crystal & space group & case & functional & lattice thermal conductivity without isotope scattering [W/m-K] \\
\hline
triclinic BiCaO(SbO$_{4}$) & P$\bar{1}$ & T = 300 K & ML-r²SCAN+U & 3 \\